Machine-learning estimates, not calculations

Q: What does surrogate r²SCAN+rVV10 give for hafnium disilicide (101) covered by aluminum(001) (remark: this method has passed no lab check, and failed one on pairs that react)?
A: The work of separation is 2.07 J/m².

Task: estimate the surrogate r²SCAN+rVV10 result for molybdenum ditelluride (0001) (P63/mmc) on tin selenide (111) (Cmcm).
Answer: work of separation 0.33 J/m²

Q: What does surrogate r²SCAN+rVV10 give for TiRe(100) (Pm-3m) on titanium(10-11) (P63/mmc)?
A: The work of separation is 6.37 J/m².

Q: What does surrogate r²SCAN+rVV10 give for molybdenum monocarbide (10-11) (P-6m2) on hafnium disilicide (010) (Cmcm)?
A: The work of separation is 4.65 J/m².

Task: estimate the surrogate r²SCAN+rVV10 result for N-terminated ditantalum nitride (11−21) covered by ruthenium aluminide (110) (remark: this method has passed no lab check, and failed one on pairs that react).
Answer: work of separation 3.3 J/m²

Task: estimate the surrogate r²SCAN+rVV10 result for osmium(10-10) (P63/mmc) on titanium(0001) (P63/mmc).
Answer: work of separation 6.2 J/m²

Task: estimate the surrogate r²SCAN+rVV10 result for Hf5Si3(10-10) (P63/mcm) on barium titanate (110) (P4mm) (remark: this method failed a lab check: work of separation).
Answer: work of separation 2.6 J/m²

Q: What does surrogate r²SCAN+rVV10 give for barium trisulfide (100) (P-421m) on barium hexafluorotitanate (11-20) (R-3m)?
A: The work of separation is 0.35 J/m².

Task: estimate the surrogate r²SCAN+rVV10 result for LuRh2(110) (Fd-3m) on LaGa2(0001) (P6/mmm).
Answer: work of separation 3.67 J/m²

Q: What does surrogate r²SCAN+rVV10 give for platinum(111) (Fm-3m) on thulium oxysulfide (0001) (P-3m1) (remark: this method failed a lab check: work of separation)?
A: The work of separation is 1.5 J/m².

Task: estimate the surrogate r²SCAN+rVV10 result for titanium(10-10) (P63/mmc) on zinc sulfide (110) (F-43m) (remark: this method failed a lab check: work of separation).
Answer: work of separation 2.62 J/m²

Q: What does surrogate r²SCAN+rVV10 give for Mo-terminated strontium molybdate(IV) (001) covered by rhodium(111) (remark: this method has passed no lab check, and failed one on pairs that react)?
A: The work of separation is 2.81 J/m².

Q: What does surrogate r²SCAN+rVV10 give for cobalt(100) (Fm-3m) on PdHg(101) (P4/mmm)?
A: The work of separation is 2.94 J/m².

Q: What does surrogate r²SCAN+rVV10 give for nickel(111) (Fm-3m) on LaZn5(10-10) (P6/mmm)?
A: The work of separation is 3.23 J/m².

Task: estimate the surrogate r²SCAN+rVV10 result for F-43m ZnTe(110) on I-42m Zr3GeO8(001).
Answer: work of separation 0.26 J/m²

Q: What does surrogate r²SCAN+rVV10 give for SrPd2(111) (Fd-3m) on Sr4P2O(001) (I4/mmm) (remark: this method failed a lab check: work of separation)?
A: The work of separation is 1.62 J/m².

Q: What does surrogate r²SCAN+rVV10 give for Co2FeAl(110) (Fm-3m) on copper aluminum diselenide (110) (I-42d) (remark: this method failed a lab check: work of separation)?
A: The work of separation is 1.69 J/m².

Task: estimate the surrogate r²SCAN+rVV10 result for Fd-3m PrPt2(110) on R-3m RbPrSe2(10-14) (remark: this method failed a lab check: work of separation).
Answer: work of separation 1.09 J/m²

Task: estimate the surrogate r²SCAN+rVV10 result for P6/mmm NbB2(0001) on R-3c Zr3O(11-23).
Answer: work of separation 5.53 J/m²

Task: estimate the surrogate r²SCAN+rVV10 result for barium orthotitanate (001) (P21/c) on Cs2HgO2(110) (I4/mmm).
Answer: work of separation 0.64 J/m²

Q: What does surrogate r²SCAN+rVV10 give for B-terminated rhenium diboride (0001) covered by zirconium(0001) (remark: this method has passed no lab check, and failed one on pairs that react)?
A: The work of separation is 4.89 J/m².

Task: estimate the surrogate r²SCAN+rVV10 result for Fm-3m La(111) on Im-3m W(111).
Answer: work of separation 3.54 J/m²

Q: What does surrogate r²SCAN+rVV10 give for calcium cyanamide (01-12) (R-3m) on strontium metaantimonate (10-12) (P-31m)?
A: The work of separation is 1.03 J/m².

Task: estimate the surrogate r²SCAN+rVV10 result for ErMg(110) (Pm-3m) on copper aluminum disulfide (101) (I-42d) (remark: this method failed a lab check: work of separation).
Answer: work of separation 2.08 J/m²